Estimated by a model fitted to DFT

{"compound": "Pm-3m Ti3AlN(100) on R-3 Ba2BiSbO6(01-12)", "method": "surrogate r²SCAN+rVV10", "remark": "this method failed a lab check: work of separation", "work of separation per unit area [J m-2]": 1.3}
{"compound": "cubic CoSi(100)/B32 LiGa(100) stack", "method": "surrogate r²SCAN+rVV10", "work of separation per unit area [J m-2]": 2.4}
{"compound": "Cu(001) on ReB2(10−10) (rhenium diboride structure)", "method": "surrogate r²SCAN+rVV10", "remark": "this method has passed no lab check, and failed one on pairs that react", "interface separation energy [J m-2]": 4}
{"compound": "body-centered cubic Mo(110)/orthorhombic BiNbO4(010) stack", "method": "surrogate r²SCAN+rVV10", "remark": "this method failed a lab check: work of separation", "work of separation per unit area [J m-2]": 1.5}